* C9H10N4S2 (P-1, triclinic): ML-r²SCAN shear modulus 4.81 GPa
* CsLiVGa4Ir (Cc): ML-r²SCAN shear modulus 22.9 GPa
* Mn5Fe4OsC5H5 (P-62m, hexagonal): ML-r²SCAN shear modulus 121 GPa
* MgRhCoGa (F-43m, cubic): ML-r²SCAN shear modulus 76 GPa
* CaYPt (Pnma, orthorhombic): ML-r²SCAN shear modulus 18.2 GPa
* La8Mn10Si7GeO44 (P42/nnm, tetragonal): ML-r2SCAN+U shear modulus 71 GPa
* C3H10N9NaO5 (Pc, monoclinic): ML-r²SCAN shear modulus 10.0 GPa
* C16H12GaN4O4 (C2/c, monoclinic): ML-r2SCAN+rVV10 shear modulus 6.9 GPa